Estimates from a network trained on simulations for real and hypothetical materials.

Task: estimate the ML-DFT-r2SCAN result for Ca2Cu(BiO4)2·2H2O (P21/c, no. 14).
Answer: E_form -1.53 eV per atom